a-SiO2–La2O3–Al2O3 (57.1 mol% SiO2, 22.9 mol% La2O3, 20 mol% Al2O3) by ML-r²SCAN with HSE06's shift (remark: a learned potential made the glass; this method failed a lab check) -> estimated optical band gap E_g from the Tauc plot 6.40 eV